Surrogate-model predictions for possibly hypothetical materials

Compound & Theory & Remark & Effective workfunction Φ_eff [eV] \\
\hline
ZrO₂ with a crystalline Zr₃Ti overlayer & ML-DFT-r2SCAN & a learned potential made the glass; this method failed a lab check & 3.58 \\
SiO₂ with a Nb₃Sc overlayer & ML-DFT-r2SCAN & a learned potential made the glass; this method failed a lab check & 3.55 \\
SiO₂ with a crystalline Ti₃ZrC₄ overlayer & ML-DFT-r2SCAN & a learned potential made the glass; this method failed a lab check & 4.39 \\
CuNi on amorphous HfO2 & ML-DFT-r2SCAN & a learned potential made the glass; this method failed a lab check & 4.19 \\
HfSiO₄ with a crystalline Os overlayer & ML-DFT-r2SCAN & a learned potential made the glass; this method failed a lab check & 4.95 \\
Al₂O₃ with a SiRu overlayer & ML-DFT-r2SCAN & a learned potential made the glass; this method failed a lab check & 4.29 \\
Ni3Nb on amorphous HfO2 with 4.5 O/nm² between them & ML-DFT-r2SCAN & a learned potential made the glass; this method failed a lab check & 4.54 \\
ZrO₂ with a Zr₃Ta overlayer & ML-DFT-r2SCAN & a learned potential made the glass; this method failed a lab check & 3.73 \\
HfSiO₄ with a Re₃Al overlayer & ML-DFT-r2SCAN & a learned potential made the glass; this method failed a lab check & 4.17 \\
HfO₂ with a BiNi overlayer & ML-DFT-r2SCAN & a learned potential made the glass; this method failed a lab check & 4.42 \\
SiO₂ with a crystalline TaVN₂ overlayer & ML-DFT-r2SCAN & a learned potential made the glass; this method failed a lab check & 3.55 \\
Al₂O₃ with a Ti₃Os overlayer & ML-DFT-r2SCAN & a learned potential made the glass; this method failed a lab check & 3.69 \\